Estimates from a network trained on simulations (not calculations)

compound & symmetry & theory & remark & result \\
\hline
SrRhBiO6 & Pbcm & ML-r2SCAN meta-GGA & without LO-TO splitting & highest optical phonon frequency at Γ 679 cm⁻¹ \\
CrGeO4 & Pna21, No. 33 & ML-r2SCAN meta-GGA & - & bulk modulus 253 GPa \\
AlGa2P3 & Imm2, No. 44 & ML-r²SCANh & without LO-TO splitting & highest optical phonon frequency at Γ 441 cm⁻¹ \\
Cd3Os on top of a-ZrO2 & - & ML-r2SCAN meta-GGA & a learned potential made the glass; this method failed a lab check & effective work function 3.87 eV \\